formula & space group & functional & direct absorption coefficient at 589 nm [per μm] \\
\hline
RbCoH3 & P63/mmc & ML-r2SCAN+U+rVV10 shifted to the HSE06 gap & 5 \\